Estimates, from a fitted model

# ML-estimated band gap [electron-volts]; ML-estimated bulk modulus [GPa]
Sn0.9Sr2S3Ge0.1F2 is 2.7, 46.5
Co2NiO6 is 0.9, 64
Ho2MgAg2Rh2S8 is 1.6, 81
GdSI is 3.6, 27.4
K2TiRb2S4 is 3.0, 17.9
MnFeMo2.97W0.03O8 is 1.1, 149
Na9Y2Cl15 is 6.6, 20.9
Ag0.93Zn2.15In0.93Se2.4Te1.6 is 1.4, 48.3
Dy3Mg2V3O14 is 3.1, 116
CuGa0.7In0.3Te2 is 1.2, 47.5
Cs2K0.05Ag0.95BiI2Br4 is 2.2, 21.3
KNaO is 3.4, 40.5
Nb2Fe2O7 [Fd-3m] is 1.5, 165
GeCu7AgS5 is 1.4, 83
SMn2O5 is 5.4, 74
V8S0.8O14.2 is 0.42, 189
Mg2FeWS6 is 1.2, 61
Ba3ZnP2O9 is 6.0, 86
Li0.2K0.8O2 is 1.7, 25.2
Li3AlAs2 is 1.9, 44.4
Na0.1746Rb0.0054ZrSe2 is 1.1, 42.2
Rb0.95K0.05SbTe2 is 0.52, 21.1
Cd8B4.5Au0.5O15F is 3.1, 122
Zn0.6Mg1.4PN3 is 4.6, 162
AgBaS0.3Se2.7 is 1.4, 37.9
Cu0.475Co0.025SiPb1.75O4 is 2.6, 65
LiNdTe2 is 1.6, 33.4
IH16Sn3C6V2O10 is 2.4, 18.2
CrCl2.97Br0.03 is 2.1, 21.5
GeAg0.375Cu0.125S4Pb1.75 is 1.7, 35.8
Sn0.09Ge0.91Ru is 0.22, 177
Sr0.96Zn0.04Si6N8 is 3.7, 159